Predictions of a model fitted to DFT

formula; method; remark; density [g cm⁻³]
amorphous Ge79Ta21 oxide; ML-r2SCAN+rVV10; a learned potential made the glass; 4.6